The following values are all machine-learning estimates of the named functional's results, rather than calculations or measurements. Some random noise has been added.

This section concerns a pair of adjacent defects in La2O3 comprising Se substituting for O and interstitial Zn (remark: all defects neutral), whose pair binding energy in surrogate HSE06 is 0.12 eV.
The surrogate HSE06 result for the pairwise binding energy of the Sc interstitial and substitutional Ru on the Si site in adjacent positions in the SiGe, ordered as zinc blende (the real alloy is random) lattice (remark: all defects neutral) is 2.4 eV.
The surrogate r2SCAN value of the work of separation for the Cu(001)-on-ZrO2-ended cubic perovskite-type BaZrO3(001) interface carrying 4.5 atoms/nm² of Cl (remark: not checked against measurements) is 0.2 J/m².
Estimated interfacial work of separation for Ag(111) bonded to Ta-ended TaB2(0001) (aluminium diboride structure) with F at a dose of 5.2e14 cm^-2 in between (remark: this method has passed no lab check, and failed one on pairs that react) (surrogate r2SCAN+rVV10): 1.7 J/m².
Within surrogate HSE06, the binding energy for one Hf atom in place of a host Al atom immediately neighbouring the Sc interstitial in wurtzite AlN (remark: all defects neutral) comes to 0.2 eV.
In this work, the energy of segregation (dopant at the optimal interface site minus dopant in the semiconductor) for an interface between Li and Ge(110) containing a single Cu interstitial (remark: an idealized interface) at the surrogate r2SCAN level is about -1.5 eV.
We report the surrogate HSE06 pair stabilization energy (energy saved by combining two neutral defects into a neutral complex) for Mg substituting for Hf directly beside Ag at an interstitial site in Hf0.5Zr0.5O2 in hafnia's polar orthorhombic form, with Hf and Zr in alternate (001) planes as 5.3 eV.
Entry for an interstitial Mo atom trapped by a single SnV defect in Si (Fd-3m) (remark: all defects neutral): surrogate HSE06 incremental interstitial binding energy = 2.20 eV.
